Output of a DFT surrogate for known or invented materials (not simulated directly):

Task: estimate the ML-HSE06 result for Cd3P4O6F6 in Cm.
Answer: estimated energy gap 4.20 eV

Task: estimate the ML-HSE06 result for Y3V2In3O10 in Fd-3m.
Answer: estimated energy gap 0.75 eV

Task: estimate the ML-HSE06 result for Re4Sb2Ir9W3 in C2/c.
Answer: estimated energy gap 0.00 eV

Q: What does ML-HSE06 give for Cu6Sn4Hg5Ge5Te5O15 in P2_1/c?
A: The estimated energy gap is 1.04 eV.

Task: estimate the ML-HSE06 result for La2RhS4 in C2/m.
Answer: estimated energy gap 0.61 eV

Task: estimate the ML-GW (G0W0 from r2SCAN) result for NbVBiO5 in P2/c.
Answer: estimated energy gap 0.78 eV

Q: What does ML-HSE06 give for CoCrO4 (cobalt chromate) in I-4?
A: The estimated energy gap is 2.72 eV.

Task: estimate the ML-HSE06 result for Sc5SiSe4 in Cm.
Answer: estimated energy gap 0.00 eV

Task: estimate the ML-HSE06 result for CaYSbI2 in R3m.
Answer: estimated energy gap 1.32 eV

Q: What does ML-HSEsol give for La3AcO6 in R-3?
A: The estimated energy gap is 5.04 eV.

Task: estimate the ML-HSE06 result for PaAs(PO4)2 in P-3m1.
Answer: estimated energy gap 2.87 eV

Task: estimate the ML-HSE06 result for ZrRh4Mg3 in I4/mmm.
Answer: estimated energy gap 0.00 eV

Q: What does ML-HSE06 give for Ir2AuGaTe4 in I-42m?
A: The estimated energy gap is 0.06 eV.

Task: estimate the ML-HSE06 result for Ag3PbAu3Se5 in Pa-3.
Answer: estimated energy gap 0.91 eV

Task: estimate the ML-HSE06 result for Cu2MgGeO4 in P2/m.
Answer: estimated energy gap 2.37 eV

Task: estimate the ML-HSE06 result for HfMnCo5HgP4 in P3m1.
Answer: estimated energy gap 0.00 eV

Task: estimate the ML-HSE06 result for CeVO4F in C2/m.
Answer: estimated energy gap 3.26 eV

Q: What does ML-HSE06 give for C6H15F3O9 in P2_1?
A: The estimated energy gap is 7.47 eV.

Task: estimate the ML-HSE06 result for Li2MnTe2Se2 in R-3.
Answer: estimated energy gap 0.00 eV

Task: estimate the ML-HSE06 result for Mg2Ni3H15Br4Cl6 in P-1.
Answer: estimated energy gap 3.00 eV

Task: estimate the ML-HSE06 result for Y13Ta13Si14O34 in Pmmn.
Answer: estimated energy gap 0.57 eV

Q: What does ML-HSE06 give for P3H6C10Br4N7 in Pna2_1?
A: The estimated energy gap is 4.66 eV.

Q: What does ML-HSE06 give for KTl2YS3 in P2_1/m?
A: The estimated energy gap is 1.95 eV.

Q: What does ML-HSE06 give for C22H16N2O2 in P-1?
A: The estimated energy gap is 2.92 eV.

Q: What does ML-HSE06 give for ZnAlCrS4 in P3m1?
A: The estimated energy gap is 2.38 eV.

Q: What does ML-HSE06 give for La2Hf2O5Se2 in I4/mmm?
A: The estimated energy gap is 2.98 eV.

Q: What does ML-HSE06 give for FrZnGaF6 in Imma?
A: The estimated energy gap is 6.29 eV.

Task: estimate the ML-HSE06 result for BaGeP3 in Pna21.
Answer: estimated energy gap 1.31 eV

Task: estimate the ML-HSE06 result for RbK5Be8O11 in P-1.
Answer: estimated energy gap 5.24 eV

Task: estimate the ML-HSE06 result for Nb8VNi7Pt16 in I4/mmm.
Answer: estimated energy gap 0.00 eV

Task: estimate the ML-HSE06 result for Sr2NiWO6 (strontium nickel tungstate) in Immm.
Answer: estimated energy gap 4.08 eV

Task: estimate the ML-HSE06 result for Ba5Si3O in P-62m.
Answer: estimated energy gap 0.10 eV